Output of a DFT surrogate:

Calculations on amorphous C61Y31Hf8 oxide with ML-r²SCAN (remark: a learned potential made the glass) yield an ε_s of 10.1.